Machine-learning estimates, not calculations

formula & symmetry & system & method & result \\
\hline
tetragonal ZrO2 & - & Cr in interstitial configuration in charge state +3 & ML-r2SCAN & activation energy for migration 2.55 eV \\
SiC & P63mc & molybdenum hopping via vacancies, 4H, on Si's site, paired with a vacancy of Si, charge -2 & surrogate HSE06 & activation energy for migration 3.99 eV \\
TiO2 & I41/amd & Fe atom at an interstitial site in the 0 charge state, anatase & ML-r2SCAN & migration barrier 0.86 eV \\
GaN & - & mobile interstitial Co with charge +3, wurtzite & estimated r2SCAN & migration barrier 1.98 eV \\
HfO2 & P21/c & W migration by the interstitial mechanism, monoclinic, charge +6 & ML-HSE06 & kinetic barrier to long-range diffusion 2.45 eV \\
θ-Al2O3 & - & Re atom at an interstitial site [+1] & estimated r2SCAN & diffusion barrier 0.85 eV \\
Cu2O & Pn-3m & +5 state of interstitial As atoms, cuprite & estimated HSE06 & energy barrier for diffusion (excluding formation) 1.46 eV \\
BN & F-43m & interstitial Re diffusion, zinc-blende, charge +1 & surrogate r2SCAN & hopping barrier for long-range diffusion 2.17 eV \\
TiSi2 & - & O_int, C54 & ML-estimated r2SCAN & migration barrier 0.96 eV \\